MgNi<sub>6</sub>Sb (120) surface [Pmm2, No. 25] | ML-r2SCAN | electron work function 4.4 eV
Zr<sub>2</sub>Ni<sub>3</sub>Ge<sub>5</sub> (110) surface [Ibam, No. 72] | ML-r2SCAN | electron work function 4.4 eV
Er<sub>2</sub>Cr<sub>2</sub>C<sub>3</sub> (31-1) surface [C2/m, No. 12] | ML-r2SCAN | electron work function 3.5 eV
NiHPt2Rh12 [C2/m], (11-2) facet | ML-PBEsol | electron work function 5.3 eV
Zr<sub>5</sub>Hg<sub>4</sub> (10-11) surface [P6<sub>3</sub>/mcm, No. 193] | ML-r2SCAN | electron work function 3.9 eV
Sc<sub>3</sub>IrGa<sub>5</sub> (10-10) surface [P-62m, No. 189] | ML-r2SCAN | electron work function 3.7 eV
DyRuGa<sub>3</sub> (310) surface [Pm-3m, No. 221] | ML-r2SCAN | electron work function 3.9 eV
NdZnBa (0001) surface [P-3m1, No. 164] | ML-r2SCAN+rVV10 | electron work function 2.6 eV
MgHfZn<sub>4</sub> (21-30) surface [P6/mmm, No. 191] | ML-r2SCAN | electron work function 4.3 eV
Ti<sub>3</sub>Al<sub>2</sub>N<sub>2</sub> (01-12) surface [R-3m, No. 166] | ML-r2SCAN | electron work function 3.5 eV
Zr<sub>3</sub>As (100) surface [P4<sub>2</sub>/n, No. 86] | ML-r2SCAN+rVV10 | electron work function 3.4 eV
La3Ni2Al3 [Cmcm], (010) surface | ML-r2SCAN | electron work function 2.5 eV